Machine-learning estimates, not calculations

* I-42d MgSiAs2(110) on Pnma LaAsTe(001): ML-predicted r²SCAN+rVV10 separation work 0.72 J/m²
* tetragonal Sr3Ti2O7(001)/cubic KMgH3(110): ML-predicted r²SCAN+rVV10 separation work 0.45 J/m²
* monoclinic Ni3Sn4(100)/cubic SiGe(110): ML-predicted r²SCAN+rVV10 (remark: this method failed a lab check: work of separation) separation work 2.34 J/m²
* rhombohedral CaSnF6(11-20)/monoclinic Ga4GeO8(20-1): ML-predicted r²SCAN+rVV10 separation work 1.29 J/m²